"Lu0.63Pr0.37VO4","ML-estimated band gap","3.65 electron volts"